Estimates for ideal, clean interfaces

[surrogate r2SCAN+rVV10] Fddd TiSi2(010) on I4/mcm Ni2B(211): separation work = 3.6 J/m2
[surrogate r2SCAN+rVV10] Pnma YF3(111) on Fm-3m Li2Te(110): separation work = 1.01 J/m2
[surrogate r2SCAN+rVV10] tetragonal FeNi(101)/tetragonal Ba₃In₂O₆(001) interface (remark: this method failed a lab check: work of separation): separation work = 1.6 J/m2
[surrogate r2SCAN+rVV10] zinc blende-structured SiC(110)–TiAl(101) interface (remark: this method failed its lab check): ideal work of separation (W_sep) = 3.46 J/m2
[surrogate r2SCAN+rVV10] cubic HfN(100)/tetragonal TaTe₄(110) interface: separation work = 1.04 J/m2
[surrogate r2SCAN+rVV10] trigonal Pr₂O₂S(0001)/cubic InP(111)B interface: separation work = 0.93 J/m2
[surrogate r2SCAN+rVV10] CeO₂(110)–Pt(001) interface (remark: this method failed a lab check: a work of adhesion's change between two substrates): ideal work of separation (W_sep) = 1.66 J/m2
[surrogate r2SCAN+rVV10] hexagonal Tc(101̄1)/hexagonal AlB₂(0001) interface: separation work = 4.92 J/m2